# Approximate values from a learned model for known or invented materials (not simulated directly)

ML-DFT-r2SCAN gives the (10-2) surface of V3Mn2C4 (P21) an electron work function of 4.14 eV. ML-DFT-r2SCAN gives the (0001) surface of ScPd2Zn3 (P6/mmm) an electron work function of 4.25 eV.